These calculated values have been blurred a little, so none is exact

Formula & Symmetry & System & Theory & Remark & Result \\
\hline
HfO$_{2}$ & Pca2$_{1}$ & Sr–Sc defect pair (Sr$_{Hf}$–Sc$_{Hf}$) & approximate DFT-HSE06 & the host may rearrange around Sc_Hf–Sr_Hf(+2); the host may rearrange around Sr_Hf(+2) & binding energy E$_{b}$ for Sc$_{Hf}$ (q = 0) + Sr$_{Hf}$ (q = +2) -> (Sc$_{Hf}$–Sr$_{Hf}$) (q = +2) (energy released on pairing) 0.75 eV \\
c-Si & - & Sn–In defect pair (Sn$_{Si}$–In$_{Si}$) & approximate DFT-HSE06 & - & binding energy E$_{b}$ for neutral defects (energy released on pairing) 0.14 eV \\
bixbyite In$_{2}$O$_{3}$ & - & O–W defect pair (O$_{i}$–W$_{In}$) & approximate DFT-HSE06 & - & binding energy E$_{b}$ for W$_{In}$ (q = +3) + O$_{i}$ (q = 0) -> (W$_{In}$–O$_{i}$) (q = +3) (energy released on pairing) 0.87 eV \\
rutile GeO$_{2}$ & - & vacancy–Sb defect pair (V$_{Ge}$–Sb$_{Ge}$) & approximate DFT-HSE06 & the host may rearrange around Sb_Ge–v_Ge(0); the host may rearrange around v_Ge(-1); v_Ge can rearrange into a lower defect & binding energy E$_{b}$ for Sb$_{Ge}$ (q = +1) + V$_{Ge}$ (q = -1) -> (Sb$_{Ge}$–V$_{Ge}$) (q = 0) (energy released on pairing) 1.07 eV \\
InGaZnO$_{4}$ & P2/m & N–F defect pair (N$_{O}$–F$_{O}$), ordered alloy & approximate DFT-HSE06 & - & binding energy E$_{b}$ for F$_{O}$ (q = +1) + N$_{O}$ (q = -1) -> (F$_{O}$–N$_{O}$) (q = 0) (energy released on pairing) 0.49 eV \\
cubic Y$_{2}$O$_{3}$ & - & Zr–Al defect pair (Zr$_{Y}$–Al$_{Y}$) & approximate DFT-HSE06 & - & binding energy E$_{b}$ for Al$_{Y}$ (q = 0) + Zr$_{Y}$ (q = +1) -> (Al$_{Y}$–Zr$_{Y}$) (q = +1) (energy released on pairing) 0.73 eV \\
wurtzite GaN & - & Mn–Cd defect pair (Mn$_{Ga}$–Cd$_{Ga}$) & approximate DFT-HSE06 & - & binding energy E$_{b}$ for neutral defects (energy released on pairing) 1.17 eV \\
beta-Ga$_{2}$O$_{3}$ & C2/m & vacancy–Sn defect pair (V$_{Ga}$–Sn$_{Ga}$) & approximate DFT-HSE06 & Sn_Ga–v_Ga(+2) can rearrange into a lower defect; the host may rearrange around Sn_Ga–v_Ga(+2); Sn_Ga–v_Ga can rearrange into a lower defect; v_Ga(+1) can rearrange into a lower defect; the host may rearrange around v_Ga(+1); v_Ga can rearrange into a lower defect & binding energy E$_{b}$ for Sn$_{Ga}$ (q = +1) + V$_{Ga}$ (q = +1) -> (Sn$_{Ga}$–V$_{Ga}$) (q = +2) (energy released on pairing) 0.45 eV \\
α-Al2O3 & R-3c & C on Al's site next to a vacancy of Al & approximate DFT-HSE06 & v_Al can rearrange into a lower defect & binding energy E$_{b}$ for neutral defects (energy released on pairing) 5.49 eV \\
4H-SiC & P63mc & interstitial C next to interstitial N & approximate DFT-HSE06 & N_i can rearrange into a lower defect & binding energy E$_{b}$ for neutral defects (energy released on pairing) 3.26 eV \\
wurtzite AlN & P6$_{3}$mc & Zr–Y defect pair (Zr$_{Al}$–Y$_{Al}$) & approximate DFT-HSE06 & - & binding energy E$_{b}$ for Y$_{Al}$ (q = 0) + Zr$_{Al}$ (q = +1) -> (Y$_{Al}$–Zr$_{Al}$) (q = +1) (energy released on pairing) -0.15 eV \\
wurtzite ZnO & P6$_{3}$mc & vacancy–Al defect pair (V$_{O}$–Al$_{Zn}$) & approximate DFT-HSE06 & - & binding energy E$_{b}$ for n-type limit, E$_{F}$ = E$_{c}$ (energy released on pairing) -1.06 eV \\
monoclinic ZrO$_{2}$ & P2$_{1}$/c & H–Cl defect pair (H$_{i}$–Cl$_{O}$) & approximate DFT-HSE06 & the host may rearrange around Cl_O(+3) & binding energy E$_{b}$ for Cl$_{O}$ (q = +3) + H$_{i}$ (q = +1) -> (Cl$_{O}$–H$_{i}$) (q = +4) (energy released on pairing) -0.09 eV \\
α-quartz SiO$_{2}$ & P3$_{2}$21 & C–C defect pair (C$_{O}$–C$_{O}$) & approximate DFT-HSE06 & - & binding energy E$_{b}$ for C$_{O}$ (q = -1) + C$_{O}$ (q = 0) -> (C$_{O}$–C$_{O}$) (q = -1) (energy released on pairing) 3.82 eV \\
hexagonal La$_{2}$O$_{3}$ & P$\bar{3}$m1 & vacancy–Hf defect pair (V$_{La}$–Hf$_{La}$) & approximate DFT-HSE06 & Hf_La–v_La(-4) may not be converged & binding energy E$_{b}$ for Hf$_{La}$ (q = -1) + V$_{La}$ (q = -3) -> (Hf$_{La}$–V$_{La}$) (q = -4) (energy released on pairing) 0.22 eV \\
tetragonal SrTiO$_{3}$ & I4/mcm & vacancy–Nb defect pair (V$_{Ti}$–Nb$_{Ti}$) & approximate DFT-HSE06 & sensitive to the host's soft mode; the perfect host can distort, which the reference lacks; Nb_Ti–v_Ti can rearrange into a lower defect; v_Ti can rearrange into a lower defect & binding energy E$_{b}$ for Nb$_{Ti}$ (q = +1) + V$_{Ti}$ (q = -4) -> (Nb$_{Ti}$–V$_{Ti}$) (q = -3) (energy released on pairing) -0.46 eV \\
zincblende GaP & - & Te–S defect pair (Te$_{P}$–S$_{P}$) & approximate DFT-HSE06 & - & binding energy E$_{b}$ for p-type limit, E$_{F}$ = E$_{v}$ (energy released on pairing) -0.23 eV \\
β-Si3N4 & P63/m & Ge on Si's site next to Mg on Si's site & approximate DFT-HSE06 & - & binding energy E$_{b}$ for Ge$_{Si}$ (q = 0) + Mg$_{Si}$ (q = -1) -> (Ge$_{Si}$–Mg$_{Si}$) (q = -1) (energy released on pairing) -0.03 eV \\
zincblende GaAs & - & As–As defect pair (As$_{Ga}$–As$_{Ga}$) & approximate DFT-HSE06 & - & binding energy E$_{b}$ for As$_{Ga}$ (q = +1) + As$_{Ga}$ (q = +1) -> (As$_{Ga}$–As$_{Ga}$) (q = +2) (energy released on pairing) 0.09 eV \\
sinoite (Si$_{2}$N$_{2}$O) & - & P–F defect pair (P$_{Si}$–F$_{O}$) & approximate DFT-HSE06 & the host may rearrange around F_O(0) & binding energy E$_{b}$ for F$_{O}$ (q = 0) + P$_{Si}$ (q = +1) -> (F$_{O}$–P$_{Si}$) (q = +1) (energy released on pairing) 0.72 eV \\
diamond (C) & - & vacancy–Sn defect pair (V$_{C}$–Sn$_{C}$) & approximate DFT-HSE06 & - & binding energy E$_{b}$ for Sn$_{C}$ (q = 0) + V$_{C}$ (q = +1) -> (Sn$_{C}$–V$_{C}$) (q = +1) (energy released on pairing) 8.95 eV \\
HfSiO$_{4}$ & I4$_{1}$/amd & H–F defect pair (H$_{i}$–F$_{O}$) & approximate DFT-HSE06 & - & binding energy E$_{b}$ for F$_{O}$ (q = +1) + H$_{i}$ (q = -1) -> (F$_{O}$–H$_{i}$) (q = 0) (energy released on pairing) 1 eV \\
C-type Sc$_{2}$O$_{3}$ & - & vacancy–vacancy defect pair (V$_{Sc}$–V$_{O}$) & approximate DFT-HSE06 & - & binding energy E$_{b}$ for V$_{O}$ (q = +1) + V$_{Sc}$ (q = -3) -> (V$_{O}$–V$_{Sc}$) (q = -2) (energy released on pairing) 1.36 eV \\
zincblende ZnS & - & Na–Na defect pair (Na$_{Zn}$–Na$_{Zn}$) & approximate DFT-HSE06 & - & binding energy E$_{b}$ for neutral defects (energy released on pairing) 1.05 eV \\
anatase (TiO$_{2}$) & - & vacancy–vacancy defect pair (V$_{O}$–V$_{O}$) & approximate DFT-HSE06 & - & binding energy E$_{b}$ for V$_{O}$ (q = +2) + V$_{O}$ (q = +2) -> (V$_{O}$–V$_{O}$) (q = +4) (energy released on pairing) -0.57 eV \\
zinc-blende InP & F-43m & S on P's site next to a vacancy of P & approximate DFT-HSE06 & - & binding energy E$_{b}$ for S$_{P}$ (q = +1) + V$_{P}$ (q = +1) -> (S$_{P}$–V$_{P}$) (q = +2) (energy released on pairing) -0.35 eV \\